Estimated by a model fitted to DFT

TiS₂(0001) (P-3m1)/ScPdSb(110) (F-43m) junction | ML-r²SCAN+rVV10 | work per unit area to separate the interface into two free surfaces 1.16 J m-2
Ga₂Te₅(100) (I4/m)/Ca₄As₂O(101) (I4/mmm) junction | ML-r²SCAN+rVV10 | work per unit area to separate the interface into two free surfaces 0.7 J m-2
W(100) (Pm-3n)/ZrGe(010) (Pnma) junction | ML-r²SCAN+rVV10 | work per unit area to separate the interface into two free surfaces 4.3 J m-2
MgO(100) (Fm-3m)/CaGe₂O₅(100) (P-1) junction | ML-r²SCAN+rVV10 | work per unit area to separate the interface into two free surfaces 0.6 J m-2
Ac(111) (Fm-3m)/SiTe₂(0001) (P-3m1) junction | ML-r²SCAN+rVV10 | work per unit area to separate the interface into two free surfaces 1.95 J m-2
YGe(111) (Cmcm)/Cu(110) (Fm-3m) junction | ML-r²SCAN+rVV10 | work per unit area to separate the interface into two free surfaces 2.6 J m-2
K(111) (Im-3m)/Hf₅Si₃(0001) (P6₃/mcm) junction | ML-r²SCAN+rVV10 | work per unit area to separate the interface into two free surfaces 1.12 J m-2
VIr₃(110) (Pm-3m)/Sb(0001) (R-3m) junction | ML-r²SCAN+rVV10 | work per unit area to separate the interface into two free surfaces 2.65 J m-2
C2/m CuAl(11-2) on Pm-3m YAg(110) | ML-r²SCAN+rVV10 | work per unit area to separate the interface into two free surfaces 2.6 J m-2
ZrS(001) (P4/nmm)/CrB₄(100) (Pnnm) junction | ML-r²SCAN+rVV10 | work per unit area to separate the interface into two free surfaces 2.78 J m-2
Cmce KO(111) on Pmc21 AlInN2(010) [wurtzite (10-10)] | ML-r²SCAN+rVV10 | work per unit area to separate the interface into two free surfaces 0.61 J m-2
Ta₂N(11-2-1) (P-31m)/Li₂CN₂(101) (I4/mmm) junction | ML-r²SCAN+rVV10 (remark: this method failed a lab check: work of separation) | work per unit area to separate the interface into two free surfaces 0.84 J m-2